| formula | symmetry | method | refractive index for 589 nm light polarised parallel to the c-axis |
|---|---|---|---|
| monoclinic Sr₃Ga₃N₅ | C2/c, No. 15 | ML-r²SCAN shifted to the HSE06 gap | 2.4 |
| triclinic Hg₄Au₃S₃I₄Br | P1̄, No. 2 | ML-r²SCAN+rVV10 shifted to the HSE06 gap | 2.7 |